Surrogate-model predictions

{"compound": "tetragonal ScPO₄(110) on a tetragonal CsN₃(112) substrate", "method": "ML-estimated r2SCAN+rVV10", "work of separation [J/m²]": 0.7}